## SiGeO3 [R-3], point defect V_O (q = 0), O-rich limit
ML-DFT (r2SCAN) results
formation energy: 5.72 eV